Machine-learning estimates, not calculations

estimated HSE06 run on monoclinic HfO2, tungsten at a hafnium site beside substitutional bromine on the oxygen sublattice finished: binding energy evaluated at mid-gap = 0.07 eV
ML-predicted HSE06 run on A-La2O3, substitutional Se on the O site and Zn at a site normally held by La side by side finished: binding energy, neutral complex from neutral partners = 1.99 eV
surrogate HSE06 run on zinc-blende GaAs, Mg_Ga-Y_Ga pair finished: binding energy with pair and constituents neutral = -0.01 eV
ML-predicted HSE06 run on α-quartz SiO2 (P3221), Na_Si-Re_Si pair finished: binding energy associated with Na_Si(0) + Re_Si(+2) → Na_Si–Re_Si(+2) = 2.48 eV
ML-HSE06 run on theta-Al2O3 (C2/m), As-on-Al substitution as a nearest neighbour of one Ca atom in place of a host Al atom finished: fixed-charge binding energy for As_Al(+2) + Ca_Al(-1) → As_Al–Ca_Al(+1) = 1.24 eV
ML-predicted HSE06 run on bulk hexagonal BN, Ga on the B site next to a vacant B site finished: Fermi-level-dependent binding energy at mid-gap = 1.52 eV
estimated HSE06 run on 4H-SiC, complex of substitutional Sb on the C site and the F interstitial at nearest-neighbour separation finished: charge-conserving binding energy for Sb_C(+1) + F_i(-1) → Sb_C–F_i(0) = 0.88 eV
estimated HSE06 run on wurtzite GaN, extra, interstitial chromium atom beside a Be_i interstitial finished: binding energy (positive if they attract) (Be_i(+2) + Cr_i(0) → Be_i–Cr_i(+2)) = 0.72 eV
ML-estimated HSE06 run on wurtzite ZnO, S on O's site next to interstitial Co finished: equilibrium binding energy at the conduction band's bottom = 0.01 eV
ML-estimated HSE06 run on α-quartz GeO2 (P3121), P at a site normally held by Ge and Ti on the Ge sublattice side by side finished: fixed-charge binding energy (q = -1) = 0.81 eV
surrogate HSE06 run on β-Ga2O3, C at a site normally held by Ga and Si substituting for Ga side by side finished: neutral complex dissociation energy = 0.33 eV
estimated HSE06 run on rutile SnO2, Ni interstitial beside a N atom occupying an O site finished: binding energy (positive if they attract) (N_O(-1) + Ni_i(+1) → N_O–Ni_i(0)) = 1.09 eV
ML-HSE06 run on baddeleyite (ZrO2), V_Zr-Fe_i pair finished: neutral complex dissociation energy = 6.13 eV
ML-HSE06 run on 2H-WSe2 (P63/mmc), As_W-H_i pair finished: E_B (neutral) = 1.73 eV
ML-estimated HSE06 run on zinc-blende InP, Cd_In-Na_In complex finished: energy released by the reaction Cd_In(-1) + Na_In(-2) → Cd_In–Na_In(-3) = -0.59 eV
ML-estimated HSE06 run on cubic diamond (C), Ga_C-S_C pair finished: binding energy associated with Ga_C(-1) + S_C(+2) → Ga_C–S_C(+1) = 2.71 eV